## ReAlTa7Br14O11 [Ama2]
ML-r2SCAN results
mean lattice thermal conductivity with one isotope of each element at 300 K by the Boltzmann equation in r2SCAN: 2.80 W/(m K)

## Y2Lu2C3 [I213], temperature: 300
ML-r2SCAN results
mean lattice thermal conductivity with one isotope of each element at 300 K by the Boltzmann equation in r2SCAN: 2.83 W/(m K)

## InCu2SbS4 [Cm], at 300 kelvin
ML-r2SCAN+rVV10 results
isotopically pure lattice thermal conductivity: 2.20 W/(m K)

## BiGa3InCs3KSb15 [P-1], temperature: 300
ML-r2SCAN+rVV10 results
mean lattice thermal conductivity with one isotope of each element at 300 K by the Boltzmann equation in r2SCAN: 0.52 W/(m K)

## La2Se3O9 [I-4m2], at 300 kelvin
ML-r2SCAN results
isotopically pure lattice thermal conductivity: 1.37 W/(m K)

## VCuCsO4 [Pna21], at 300 kelvin
ML-r2SCAN+U results
isotopically pure lattice thermal conductivity: 1.10 W/(m K)

## Mg3P2O8 [Cmce], at 300 kelvin
ML-r2SCAN results
isotopically pure lattice thermal conductivity: 9.8 W/(m K)

## AgCuCl6 [Imm2], at 300 K
ML-r2SCAN+rVV10 results
isotopically pure lattice thermal conductivity: 0.98 W/(m K)

## Mo2Fr2O7 [P-1], at 300 kelvin
ML-r2SCAN results
isotopically pure lattice thermal conductivity: 0.57 W/(m K)

## TiBi3F13 [Cmcm], at 300 kelvin
ML-r2SCAN results
isotopically pure lattice thermal conductivity: 0.87 W/(m K)

## ordered W0.5Mo0.5O3 [R3], temperature: 300
ML-r2SCAN results
mean lattice thermal conductivity with one isotope of each element at 300 K by the Boltzmann equation in r2SCAN: 4.8 W/(m K)

## PAs2 [Pbam]
ML-r2SCAN+rVV10 results
mean lattice thermal conductivity with one isotope of each element at 300 K by the Boltzmann equation in r2SCAN: 9.3 W/(m K)

## AlSi2C4P [I-42m], temperature: 300
ML-r2SCAN results
mean lattice thermal conductivity with one isotope of each element at 300 K by the Boltzmann equation in r2SCAN: 237 W/(m K)

## Ca2Pd3Se8 [C2/m], at 300 K
ML-r2SCAN results
isotopically pure lattice thermal conductivity: 3.6 W/(m K)

## ScCuBaSe3 [Cmcm]
ML-r2SCAN results
mean lattice thermal conductivity with one isotope of each element at 300 K by the Boltzmann equation in r2SCAN: 2.29 W/(m K)

## ordered Mg0.8Cd0.2Se [R3m]
ML-r2SCAN+rVV10 results
mean lattice thermal conductivity with one isotope of each element at 300 K by the Boltzmann equation in r2SCAN: 9.6 W/(m K)

## Ag7NbO6 [R3]
ML-r2SCAN results
mean lattice thermal conductivity with one isotope of each element at 300 K by the Boltzmann equation in r2SCAN: 0.82 W/(m K)

## CaLiSb [P63/mmc]
ML-r2SCAN results
mean lattice thermal conductivity with one isotope of each element at 300 K by the Boltzmann equation in r2SCAN: 3.5 W/(m K)

## Mg2Tl2ZnTe4 [P-1], temperature: 300
ML-r2SCAN+rVV10 results
mean lattice thermal conductivity with one isotope of each element at 300 K by the Boltzmann equation in r2SCAN: 0.320 W/(m K)

## Hg4ThS6 [Cmcm], temperature: 300
ML-r2SCAN results
mean lattice thermal conductivity with one isotope of each element at 300 K by the Boltzmann equation in r2SCAN: 0.64 W/(m K)

## WMnLaRbO6 [P21], at 300 kelvin
ML-r2SCAN+U results
isotopically pure lattice thermal conductivity: 2.38 W/(m K)

## Ti2Pb4Sb2O13 [C2221], temperature: 300
ML-r2SCAN results
mean lattice thermal conductivity with one isotope of each element at 300 K by the Boltzmann equation in r2SCAN: 1.08 W/(m K)

## Cu3InMn3BaS7 [Ama2], at 300 kelvin
ML-r2SCAN results
isotopically pure lattice thermal conductivity: 0.90 W/(m K)

## InBiO3 [R-3], at 300 K
ML-r2SCAN results
isotopically pure lattice thermal conductivity: 5.2 W/(m K)